# Output of a DFT surrogate for possibly hypothetical materials

Calculations on the (100) surface of BiMoS3 (P1) with ML-r2SCAN yield a surface energy of 0.26 J/m2.